amorphous Ga0.8Lu0.2O1.5 on GaAs; ML-r2SCAN with hybrid band edges (remark: a learned potential made the glass; this method failed a lab check); electron barrier 0.30 eV
amorphous Ga0.6Zr0.4O2 on GaN; ML-r2SCAN with hybrid band edges (remark: a learned potential made the glass; this method failed a lab check); electron barrier 1.26 eV
amorphous Ga0.7La0.3O1.5 on GaN; ML-r2SCAN with hybrid band edges (remark: a learned potential made the glass; this method failed a lab check); electron barrier 0.96 eV
amorphous Lu<sub>0.6</sub>B<sub>0.4</sub>O<sub>1.09</sub>N<sub>0.27</sub>/GaN gate stack; ML-r2SCAN with hybrid band edges (remark: a learned potential made the glass; this method failed a lab check); electron barrier 2.12 eV
amorphous Ti<sub>0.8</sub>Al<sub>0.2</sub>O<sub>1.9</sub>/GaN gate stack; ML-r2SCAN with hybrid band edges (remark: a learned potential made the glass; this method failed a lab check); electron barrier 0.81 eV
amorphous Si<sub>0.9</sub>Al<sub>0.1</sub>O<sub>1.19</sub>N<sub>0.51</sub>/GaSb gate stack; ML-r2SCAN with hybrid band edges (remark: a learned potential made the glass; this method failed a lab check); electron barrier 3.41 eV
amorphous Tb0.8In0.2O1.5 on Si; ML-r2SCAN with hybrid band edges (remark: a learned potential made the glass; this method failed a lab check; 4f levels left out); electron barrier 0.82 eV
amorphous Ho<sub>0.9</sub>Tm<sub>0.1</sub>O<sub>1.5</sub>/GaN gate stack; ML-r2SCAN with hybrid band edges (remark: a learned potential made the glass; this method failed a lab check; 4f levels left out); electron barrier 1.26 eV
amorphous In<sub>0.7</sub>Mg<sub>0.3</sub>O<sub>1.35</sub>/4H-SiC gate stack; ML-r2SCAN with hybrid band edges (remark: a learned potential made the glass; this method failed a lab check); electron barrier -1.85 eV
amorphous In<sub>0.9</sub>Y<sub>0.1</sub>O<sub>1.5</sub>/4H-SiC gate stack; ML-r2SCAN with hybrid band edges (remark: a learned potential made the glass; this method failed a lab check); electron barrier -1.85 eV
amorphous Ta<sub>0.8</sub>Si<sub>0.2</sub>O<sub>0.64</sub>N<sub>0.64</sub>/InGaAs<sub>2</sub> gate stack; ML-r2SCAN with hybrid band edges (remark: a learned potential made the glass; this method failed a lab check); electron barrier 1.58 eV
amorphous BN<sub>0.14</sub>O<sub>1.29</sub>/Si gate stack; ML-r2SCAN with hybrid band edges (remark: a learned potential made the glass; this method failed a lab check); electron barrier 3.58 eV
amorphous Y<sub>0.7</sub>Hf<sub>0.3</sub>O<sub>1.65</sub>/GaN gate stack; ML-r2SCAN with hybrid band edges (remark: a learned potential made the glass; this method failed a lab check); electron barrier 1.56 eV
amorphous Sm<sub>0.7</sub>Zn<sub>0.3</sub>O<sub>1.35</sub>/InAs gate stack; ML-r2SCAN with hybrid band edges (remark: a learned potential made the glass; this method failed a lab check; 4f levels left out); electron barrier 2.57 eV
amorphous Sc0.7Hf0.3O1.65 on Ge7Sn; ML-r2SCAN with hybrid band edges (remark: a learned potential made the glass; this method failed a lab check); electron barrier 3.12 eV
amorphous Si<sub>0.6</sub>Mn<sub>0.4</sub>O<sub>1.6</sub>/GaN gate stack; ML-r2SCAN with hybrid band edges (remark: a learned potential made the glass; this method failed a lab check); electron barrier 2.43 eV